Approximate values from a learned model:

We ran ML-r2SCAN+rVV10 on amorphous La54Al30P16 oxide (remark: a learned potential made the glass) and found that its Young's modulus E is 80 GPa.
When Mo$_{3}$Co$_{2}$C in #213 is calculated with ML-r2SCAN meta-GGA, the bulk modulus B is 269 GPa.
When Ca$_{2}$CoSbO$_{6}$ in #14 is calculated with ML-HSE06 hybrid DFT, the high-frequency dielectric constant is 4.64.
We ran ML-RPBE on the (10-11) surface of As3Se8 in R-3 and found that its DFT (RPBE) adsorption energy for N* is 1.81 eV.
When Ca$_{12}$GeC$_{2}$N$_{12}$ in #2 is calculated with ML-r2SCAN meta-GGA, the hole eff. mass is 5.0 mₑ.
When the (001) surface of CuMoO4 in Imma is calculated with ML-DFT (PBEsol), the ionisation energy is 7.84 eV.
We ran ML-r2SCAN meta-GGA on LaMg$_{6}$Zn$_{6}$ in #71 and found that its estimated VBM–CBM gap is 0.00 eV.
When Cr5AuIr6 in Immm is calculated with ML-r2SCAN meta-GGA, the estimated VBM–CBM gap is 0.00 eV.
We ran ML-r2SCAN meta-GGA on Ba$_{10}$Sr$_{5}$Nb$_{12}$O$_{45}$ in #5 and found that its bulk modulus B is 111 GPa.
We ran ML-r2SCAN with HSE06's shift on (HfO$_{2}$)$_{0.78}$(ZrO$_{2}$)$_{0.15}$(TiO$_{2}$)$_{0.07}$ glass (remark: a learned potential made the glass; this method failed a lab check) and found that its estimated Tauc gap is 4.55 eV.
When CaLa$_{2}$Pt$_{9}$ in #166 is calculated with ML-r2SCAN meta-GGA, the modulus of elasticity in shear is 59 GPa.
We ran ML-r2SCAN with HSE06 band edges on a N atom occupying an O lattice site in SrLaInO$_{4}$ in #29 (remark: further charges may be stable) and found that its (0/-) charge transition level above the VBM is 1.78 eV.